Estimated by a model fitted to DFT

At the ML-HSE06 level, Ge on the Be sublattice immediately neighbouring an interstitial Fe atom in bromellite (BeO) (remark: shallow levels aren't counted) shows a E(+1/0) − E_VBM of 5.44 eV.
According to ML-HSE06, a complex of calcium at a hafnium site and silicon replacing a hafnium atom in Hf0.5Zr0.5O2 in hafnia's polar orthorhombic form, with Hf and Zr in alternate (001) planes (remark: shallow levels aren't counted) has a -2/-4 thermodynamic level (from VBM) of 5.33 eV.